Estimates, from a fitted model

Under ambient conditions, FeGe6H4N6 has an ML-estimated average atomic volume of 13.06 Å³.
Under ambient conditions, Er1 F2 Na1 O3 Te1 has an ML-estimated average atomic volume of 13.81 Å³.